monoclinic IrY3O7 (P2_1/m) | ML-r²SCAN | bulk elastic modulus: 158 GPa
orthorhombic Ga4Ca3O9 (Cmm2) | ML-r2SCAN+rVV10 | static relative permittivity: 10.6
Ti6BSe2 (P-62m) | ML-r²SCAN | estimated VBM–CBM gap: 0.00 eV
hexagonal ScTlS2 (P6_3/mmc), neutral S monovacancy, S-rich chemical potentials | ML-r2SCAN+rVV10 | formation energy: 3.85 eV
orthorhombic ordered Sn0.5Ge0.5O2 (Cmcm), Ge/Sn site exchange, charge: 0 | ML-r²SCAN | close anti-site pair energy: 0.51 eV
tetragonal Zr2YN3 (P4/nmm), (001)-oriented surface | ML-r²SCAN | surface energy σ: 1.16 J/m2
InGaP (In fraction 0.125)/GaP interface, (110) orientation, at the in-plane lattice constant of GaAs | ML-HSE06 + SOC (remark: this method failed a lab check) | barrier height for electrons going from In0.125Ga0.875P to GaP: -0.06 eV
tetragonal zirconia-type ZrO2(101)–Rh(111) interface | ML-r2SCAN+rVV10 with HSE06 band edges | E_c − E_F at the interface: 2.28 eV